1. Mo3Os on amorphous ZrO2: ML-r2SCAN meta-GGA (remark: a learned potential made the glass; this method failed a lab check) effective work function 4.09 eV